Predictions of a model fitted to DFT

## junction between AlGaAs (Al fraction 0.5625) and Zn$_{0.3125}$Cd$_{0.6875}$S$_{0.75}$Se$_{0.25}$, (001) orientation, at the in-plane lattice constant of ZnSe$_{0.9375}$Te$_{0.0625}$
ML-HSE06 + spin-orbit coupling results
remark: this method failed a lab check
band offset VBM(Al$_{0.5625}$Ga$_{0.4375}$As) − VBM(Zn$_{0.3125}$Cd$_{0.6875}$S$_{0.75}$Se$_{0.25}$): 1.00 eV